Estimated by a model fitted to DFT

## wurtzite GaN (P63mc), Li_Ga-Na_i pair
surrogate HSE06 results
remark: shallow levels aren't counted
position of the 0/-1 level above the VBM: 0.59 eV

## sapphire (Al2O3), Fe on Al's site next to Ga on Al's site
surrogate HSE06 results
remark: shallow levels aren't counted
E(+2/+1) − E_VBM: 0.51 eV

## β-Ga2O3, Ca replacing a Ga atom paired with a Sn_Ga substitution
estimated HSE06 results
remark: shallow levels aren't counted
(+1/0) level measured from the valence band maximum: 0.48 eV

## polar orthorhombic HfO2, La_Hf-V_Hf complex
surrogate HSE06 results
remark: shallow levels aren't counted
transition level above valence band (0/-1): 1.11 eV

## orthorhombic Si2N2O, nearest-neighbour pair of Zr on the Si sublattice and Mo substituting for Si
ML-estimated HSE06 results
remark: shallow levels aren't counted
energy of the +1/0 transition above the valence band top: 2.37 eV

## HfZrO4 (Pc), nearest-neighbor pair of interstitial C and Cd in place of one Hf atom, an ordered alloy
ML-HSE06 results
remark: shallow levels aren't counted
transition level above valence band (+4/+2): 0.35 eV

## wurtzite AlN, single La atom replacing Al adjacent to La occupying one Al site
ML-HSE06 results
remark: shallow levels aren't counted
transition level above valence band (+2/+1): 0.21 eV

## silicon, substitutional sulfur impurity next to a vanadium interstitial
estimated HSE06 results
remark: shallow levels aren't counted
(+1/0) thermodynamic transition level above the valence band edge: 0.92 eV

## monoclinic ZrO2, complex of one Sr atom in place of a host Zr atom and the In_Zr substitutional defect at nearest-neighbour separation
ML-estimated HSE06 results
remark: shallow levels aren't counted
-1/-3 charge-state transition energy above the VBM: 1.75 eV

## α-quartz SiO2, Cu atom at an interstitial site beside substitutional F on the O sublattice
estimated HSE06 results
remark: shallow levels aren't counted
+3/+2 level, VBM-referenced: 0.61 eV

## 4H-SiC (P63mc), S_Si-F_i complex
estimated HSE06 results
remark: shallow levels aren't counted
transition level for 0/-1 relative to the VBM: 2.63 eV

## rock-salt MgO, Sn at a site normally held by Mg and La at a site normally held by Mg side by side
surrogate HSE06 results
remark: shallow levels aren't counted
0/-1 level relative to the VBM: 6.27 eV